At the ML-HSEsol level, ScIn31Se32S16 (Cm) shows a predicted band gap of 2.1 eV.
At the ML-hybrid DFT (HSE06) level, FrGe3NbO9 (P-6c2) shows a predicted band gap of 5.1 eV.
At the ML-hybrid DFT (HSE06) level, Fe4BiWO9 (Cm) shows a predicted band gap of 1.1 eV.
According to ML-hybrid DFT (HSE06), TiMo8 (I4/mmm) has a predicted band gap of 0.0 eV.